Estimates from a network trained on simulations for known or invented materials

[ML-r²SCAN] Sr4HfP4 (P-1): effective hole mass for density of states calculations = 2.7 m0
[ML-r²SCAN] Ca4AlCu9Si8Ag2 (P-4m2, tetragonal): bulk modulus B = 100 GPa
[ML-r2SCAN+rVV10] Na2LiIn3Se6 (F-43m, cubic): vibrational free energy F_vib at T = 50 K = 25 meV/atom
[ML-r²SCAN] Y4ScIn3 (R-3m, rhombohedral): elastic modulus (E) = 74 GPa
[ML-r²SCAN] Sr4ZnSn3Au12 (P3m1, trigonal): Fermi-surface rms average of v_F = 5.7 ×10⁵ m/s
[ML-r2SCAN+rVV10] LaBi3O6 (P21/m, monoclinic): effective hole mass for density of states calculations = 3.3 m0
[ML-r²SCAN] Ti4CrPd3 (P4/mmm, tetragonal): charge-current spin polarization P_j = 2 %
[ML-r²SCAN] Pd5Si (Cm): interband ε_2 at 5 eV = 5.8
[ML-r²SCAN] Zr5SnIr6 (Immm, orthorhombic): electronic DOS g(E_F) = 0.42 per eV per atom
[ML-r2SCAN+rVV10 with HSE06 band edges] Sr5GeP2 (P21/c), C on P's site, in the growth that favours it most (remark: further charges may be stable): E_f(q = 0, E_F = E_VBM) = 2.8 eV
[ML-r²SCAN] Gd3BiSb12O36 (Cm, monoclinic): max. atomic moment = 7 Bohr magnetons
[ML-r²SCAN] ZrMnC2 (R3m, rhombohedral): reflectance (λ = 550 nm) = 48 %
[ML-r²SCAN] CdPt3S4 (Cmm2, orthorhombic): net magnetization = 0.00 μ_B/atom
[ML-r²SCAN] BiZrTaO6 (P-31c): estimated band-gap deformation potential dE_g/d ln V = 3.4 eV
[ML-r2SCAN+rVV10] RbSn4S8 (C2/m, monoclinic): perceptual lightness L* = 50
[ML-r²SCAN] Y6Ir2Si (Immm, orthorhombic): luminous transmittance T_lum for a 10 nm thin film = 26 %